Estimated by a model fitted to DFT

At the ML-predicted r2SCAN+rVV10 level, P21/m TaSe3(10-2) on P4/mmm FePd(101) shows an ideal work of separation of 1.45 J/m2.
At the ML-predicted r2SCAN+rVV10 level, P63/mmc MgMoN2(0001) on Fm-3m Li2Te(110) shows an ideal work of separation of 0.96 J/m2.
According to ML-predicted r2SCAN+rVV10, ditantalum boride (101) covered by scandium (0001) (remark: this method has passed no lab check, and failed one on pairs that react) has an ideal work of separation of 3.9 J/m2.
At the ML-predicted r2SCAN+rVV10 level, hexagonal molybdenum disulfide (0001) on tetragonal nickel fluoride (101) shows an ideal work of separation of 0.31 J/m2.
According to ML-predicted r2SCAN+rVV10, hexagonal tantalum diboride (0001) on cubic gallium arsenide (110) (remark: this method failed a lab check: work of separation) has an ideal work of separation of 2.85 J/m2.
According to ML-predicted r2SCAN+rVV10, cubic cobalt disilicide (110) on orthorhombic scandium(III) selenide (001) (remark: this method failed a lab check: work of separation) has an ideal work of separation of 1.23 J/m2.
At the ML-predicted r2SCAN+rVV10 level, cubic vanadium nitride (100) on anti-ThCr2Si2-type Gd2BiO2 (101) shows an ideal work of separation of 1.28 J/m2.
At the ML-predicted r2SCAN+rVV10 level, I4/mmm In(001) on Fm-3m TbTe(100) shows an ideal work of separation of 0.81 J/m2.
At the ML-predicted r2SCAN+rVV10 level, orthorhombic V2B3 (010) on body-centered cubic tantalum (100) shows an ideal work of separation of 5.05 J/m2.
At the ML-predicted r2SCAN+rVV10 level, cubic zirconium dodecaboride (111) on rhombohedral RbLaSe2 (0001) (remark: this method failed a lab check: work of separation) shows an ideal work of separation of 0.5 J/m2.
According to ML-predicted r2SCAN+rVV10, cubic YPt3 (110) on cubic LaMg (110) has an ideal work of separation of 4.68 J/m2.
At the ML-predicted r2SCAN+rVV10 level, hexagonal niobium diselenide (0001) on cubic ScPt (111) shows an ideal work of separation of 2.08 J/m2.
At the ML-predicted r2SCAN+rVV10 level, Ce(111) on YF3(010) (β-YF3 structure) (remark: this method failed a lab check: a work of adhesion's change between two substrates) shows an ideal work of separation of 0.74 J/m2.
According to ML-predicted r2SCAN+rVV10, Ir(111) on LaPO4(010) (monazite structure) (remark: this method failed a lab check: a work of adhesion's change between two substrates) has an ideal work of separation of 0.72 J/m2.
According to ML-predicted r2SCAN+rVV10, lanthanum gallate (120) covered by molybdenum (110) (remark: this method failed a lab check: a work of adhesion's change between two substrates) has an ideal work of separation of 1.92 J/m2.
At the ML-predicted r2SCAN+rVV10 level, tetragonal PdHg (110) on cubic ScPt3 (111) shows an ideal work of separation of 2.71 J/m2.
At the ML-predicted r2SCAN+rVV10 level, Sc(0001) on GaPO4(01−12) (berlinite structure) (remark: this method failed a lab check: a work of adhesion's change between two substrates) shows an ideal work of separation of 2.92 J/m2.
At the ML-predicted r2SCAN+rVV10 level, cubic LuMg (111) on trigonal lanthanum oxide (0001) (remark: this method failed a lab check: work of separation) shows an ideal work of separation of 1.55 J/m2.
According to ML-predicted r2SCAN+rVV10, tetragonal copper gallium diselenide (101) on orthorhombic iron diselenide (101) has an ideal work of separation of 0.46 J/m2.
According to ML-predicted r2SCAN+rVV10, P-6m2 NbN(10-11) on Pm-3m LaPd3(111) has an ideal work of separation of 2.83 J/m2.
At the ML-predicted r2SCAN+rVV10 level, B2 NdCd (110) on antifluorite dirhodium phosphide (111) shows an ideal work of separation of 2.93 J/m2.
According to ML-predicted r2SCAN+rVV10, cubic iron (110) on orthorhombic AgCu2PS4 (110) (remark: this method failed a lab check: work of separation) has an ideal work of separation of 2.16 J/m2.
At the ML-predicted r2SCAN+rVV10 level, cubic yttrium dodecaboride (100) on cubic calcium (100) shows an ideal work of separation of 2.62 J/m2.
According to ML-predicted r2SCAN+rVV10, titanium disilicide (010) [Cmcm] on orthorhombic calcium chloride (010) (remark: this method failed a lab check: work of separation) has an ideal work of separation of 0.6 J/m2.